Machine-learning estimates, not calculations

{"formula": "InGaZnO4", "sg": "P2/m", "case": "substitutional Zn on the O site and Hf occupying one In site on neighbouring sites, an ordered alloy", "xc": "estimated HSE06", "binding energy of the complex formed via Hf_In(+1) + Zn_O(0) → Hf_In–Zn_O(+1) [eV]": 0.3}
{"formula": "monoclinic ZrO2", "case": "Cu on the Zr site next to a Mn_Zr substitution", "xc": "ML-estimated HSE06", "binding energy of the -5 complex [eV]": -0.85}
{"formula": "wurtzite GaN", "case": "Na_Ga-O_N complex", "xc": "ML-estimated HSE06", "binding energy evaluated at the conduction band's bottom [eV]": 1.84}
{"formula": "beta-Ga2O3", "sg": "C2/m", "case": "single K interstitial paired with the F-on-O substitution at nearest-neighbour distance", "xc": "ML-HSE06", "binding energy, neutral complex from neutral partners [eV]": -0.36}
{"formula": "zinc-blende GaAs", "case": "Ni on the Ga site beside substitutional In on the Ga sublattice", "xc": "estimated HSE06", "charge-neutral pair binding energy [eV]": -0.01}
{"formula": "wurtzite ZnO", "case": "Br on O's site next to Mg on Zn's site", "xc": "ML-HSE06", "pair binding energy for a Fermi level at the conduction band's bottom [eV]": -0.09}
{"formula": "Hf0.5Zr0.5O2 in hafnia's polar orthorhombic form, with Hf and Zr in alternate (001) planes", "case": "complex of selenium replacing an oxygen atom and titanium at a hafnium site", "xc": "ML-predicted HSE06", "stabilization energy of the pair in Se_O(0) + Ti_Hf(-1) → Se_O–Ti_Hf(-1) [eV]": 0.6}
{"formula": "monoclinic HfO2", "case": "complex of arsenic at a hafnium site and sulfur substituting for oxygen", "xc": "surrogate HSE06", "charge-conserving binding energy for As_Hf(-1) + S_O(0) → As_Hf–S_O(-1) [eV]": 1.16}
{"formula": "bixbyite In2O3", "case": "Ti substituting for In as a nearest neighbour of the Na_In substitutional defect", "xc": "ML-predicted HSE06", "energy released by the reaction Na_In(0) + Ti_In(+1) → Na_In–Ti_In(+1) [eV]": 0.45}
{"formula": "wurtzite AlN", "sg": "P63mc", "case": "As substituting for N immediately neighbouring substitutional Nb on the Al site", "xc": "ML-estimated HSE06", "binding energy (attraction positive) for As_N(0) + Nb_Al(+1) → As_N–Nb_Al(+1) [eV]": 0.65}
{"formula": "MgO", "sg": "Fm-3m", "case": "Ga on Mg's site next to Se on O's site", "xc": "ML-predicted HSE06", "complex binding energy, Ga_Mg(+1) + Se_O(+1) → Ga_Mg–Se_O(+2) [eV]": -0.17}
{"formula": "cuprite Cu2O", "case": "1NN complex of a single In atom replacing Cu with interstitial F", "xc": "ML-HSE06", "binding energy (positive if they attract) (In_Cu(0) + F_i(-1) → In_Cu–F_i(-1)) [eV]": 0.28}
{"formula": "Ge-I", "case": "complex of the In-on-Ge substitution and one Sr atom in place of a host Ge atom at nearest-neighbour separation", "xc": "surrogate HSE06", "binding energy (positive if they attract) (Fermi level at the conduction band's bottom) [eV]": -0.12}
{"formula": "zircon, ZrSiO4", "case": "missing Si atom beside a W_Zr substitution", "xc": "surrogate HSE06", "binding energy (positive if they attract) (W_Zr(+2) + v_Si(-4) → W_Zr–v_Si(-2)) [eV]": 3.57}
{"formula": "4H-SiC", "case": "B on C's site next to Li on C's site", "xc": "estimated HSE06", "pair binding energy (B_C(-1) + Li_C(0) → B_C–Li_C(-1)) [eV]": 0.7}
{"formula": "c-Si", "case": "complex of Na at an interstitial site and one Cu atom in an interstitial position at nearest-neighbour separation", "xc": "ML-estimated HSE06", "binding energy with pair and constituents neutral [eV]": 0.37}
{"formula": "HfSiO4", "sg": "I41/amd", "case": "nearest-neighbor pair of beryllium replacing a silicon atom and a Be_Hf substitution", "xc": "surrogate HSE06", "binding energy of the complex formed via Be_Hf(-2) + Be_Si(0) → Be_Hf–Be_Si(-2) [eV]": 1.29}
{"formula": "wurtzite BeO", "sg": "P63mc", "case": "N on O's site next to interstitial C", "xc": "surrogate HSE06", "complex binding energy for total charge -3 [eV]": -0.78}
{"formula": "diamond", "case": "Al substituting for C and one N atom in an interstitial position side by side", "xc": "estimated HSE06", "energy gain upon Al_C(-1) + N_i(-1) → Al_C–N_i(-2) [eV]": -0.14}
{"formula": "β-Si3N4", "sg": "P63/m", "case": "complex of one Si atom in place of a host N atom and the Ba_Si substitutional defect at nearest-neighbour separation", "xc": "ML-predicted HSE06", "binding energy (positive if they attract) (Ba_Si(-2) + Si_N(+1) → Ba_Si–Si_N(-1)) [eV]": 2.65}
{"formula": "cubic InP", "sg": "F-43m", "case": "La_In-Sn_In complex", "xc": "ML-HSE06", "binding energy at E_F = mid-gap [eV]": 0.03}